Estimated by a model fitted to DFT

Within ML-r2SCAN, W_i migration in wurtzite beryllia (q = +4) is found to have a migration barrier of 2.91 eV.
Within ML-HSE06, O on P's site next to Ti on Ga's site in zinc-blende GaP [F-43m] is found to have a complex binding energy ((O_P–Ti_Ga)^2- formed from O_P^- + Ti_Ga^-, > 0 is attractive) of 0.45 eV.